Output of a DFT surrogate for materials that may not exist (not calculations)

Sr4Mg3Au (P4/mmm, no. 123)
functional: ML-DFT (r2SCAN)
plasma frequency: 4.30 eV

1L GeS contacted by Cu3Au(111)
functional: ML-r2SCAN+rVV10 with HSE06 band edges
remark: this method failed a lab check
electron barrier: 1.06 eV

TlAsH2S3O (C2/c)
functional: ML-DFT (r2SCAN)
hole mass: 1.96 m_e

interface of GaAs1−xSbx (x = 0.4375) with InxAl1−xP (x = 0.8125), (001) orientation, at the in-plane lattice constant of GaAs
functional: ML-HSE06 with spin–orbit coupling
remark: this method failed a lab check
hole barrier from the first layer into the second: 1.04 eV

interface of YAlxIn1−xO3 (x = 0.5) with SrSnxTi1−xO3 (x = 0.5), (001) orientation, at the in-plane lattice constant of LaAl0.75In0.25O3
functional: an ML model of a dielectric-dependent hybrid with spin–orbit coupling
remark: this method failed a lab check
hole barrier from the first layer into the second: 0.12 eV

MgSc6Zn23CuGe2 (P3, no. 143)
functional: ML-DFT (r2SCAN)
predicted band gap: 0.00 eV

a-Dy2Zr2O7/GaN heterojunction
functional: ML-r2SCAN with hybrid band edges
remark: a learned potential made the glass; this method failed a lab check; 4f levels left out
electron barrier: 1.46 eV

NbFe6Ge6 (P6/mmm), (0001) surface
functional: ML-DFT (r2SCAN)
work function: 5.04 eV